Output of a DFT surrogate for known or invented materials (not simulated directly).

ML-DFT (r2SCAN) gives amorphous Al62Hf31Si7 oxynitride with 9% N (remark: a learned potential made the glass) an ε(0) of 11.8. ML-HSE06 + SOC predicts that the Ga0.75In0.25Sb/Al0.375In0.625As interface on GaAs(001) (remark: this method failed a lab check) has a valence-band edge of In0.25Ga0.75Sb above that of In0.625Al0.375As of 1.24 eV. ML-r2SCAN+D4 gives the LuMn2O5 (001) surface (space group Pbam) an E_vac − E_VBM of 5.52 eV. ML-r2SCAN with HSE06's shift gives amorphous Hf60Si23Al17 oxynitride with 6% N (remark: a learned potential made the glass; this method failed a lab check) an estimated Tauc bandgap E_g of 5.03 eV. ML-r2SCAN+rVV10 gives a-Si$_{0.66}$La$_{0.15}$P$_{0.14}$Ca$_{0.05}$O$_{1.94}$ (remark: a learned potential made the glass) a formation energy E_f of -3.03 eV per atom. ML-hybrid DFT (HSE06) predicts that the (110) surface of Ca2NbN3 (space group Cmc21) (from the bulk band edges) has an E_vac − E_VBM of 3.88 eV. ML-r2SCAN+rVV10 with HSE06 band edges gives the Pu2C3-type Y2C3(110)/orthorhombic CaZrO3(010) contact (remark: this method failed a lab check) a Schottky barrier to the conduction band of 1.20 eV. ML-DFT (r2SCAN) gives MgNbTeO6 (space group P-31c) an E_form of -2.09 eV per atom. ML-r2SCAN+rVV10 gives bilayer La2PBr2 (remark: this method failed a lab check) an interlayer separation energy of 0.203 J m⁻². ML-r2SCAN+rVV10 predicts that monolayer SnO on Ti3C2Cl2 has an energy per unit area to separate the interface into unrelaxed slabs of 0.19 J m⁻². ML-DFT (r2SCAN) gives amorphous Co49Ca33Nb18 oxide (remark: a learned potential made the glass) an ε(0) of 15.4. ML-DFT (r2SCAN) predicts that Ti2Ge3Si (space group Pmma) has an intrinsic resistivity at 300 K of 23.4 uOhm cm.